ML estimates for materials that may not exist.

[ML-r2SCAN+rVV10] amorphous silicon zinc hafnium oxide (Zn/(Si+Zn+Hf) = 0.11, Hf/(Si+Zn+Hf) = 0.06) (remark: a learned potential made the glass): ρ = 2.78 g/cm3